- In0.1875Al0.125Ga0.6875As0.1875P0.8125/Al0.5625Ga0.4375As0.6875P0.3125 on GaAs(001): ML-HSE06 + spin-orbit coupling (remark: this method failed a lab check) conduction band offset Ec(Al0.5625Ga0.4375As0.6875P0.3125) − Ec(In0.1875Al0.125Ga0.6875As0.1875P0.8125) -0.06 eV
- AlxGa1−xP (x = 0.6875)/InxAl1−xAs (x = 0.8125) heterojunction (substrate: In0.625Al0.375As(001)): ML-HSE06 + spin-orbit coupling (remark: this method failed a lab check) conduction band offset Ec(In0.8125Al0.1875As) − Ec(Al0.6875Ga0.3125P) -0.23 eV
- CdS0.4375Se0.3125Te0.25/ZnxMg1−xSe (x = 0.6875) heterojunction (substrate: GaAs(001)): ML-HSE06 + spin-orbit coupling (remark: this method failed a lab check) conduction band offset Ec(Zn0.6875Mg0.3125Se) − Ec(CdS0.4375Se0.3125Te0.25) 0.79 eV
- In0.25Ga0.75As0.625P0.375/CdS1−xSex (x = 0.875) heterojunction (substrate: GaP(110)): ML-HSE06 + spin-orbit coupling (remark: this method failed a lab check) conduction band offset Ec(CdS0.125Se0.875) − Ec(In0.25Ga0.75As0.625P0.375) -0.76 eV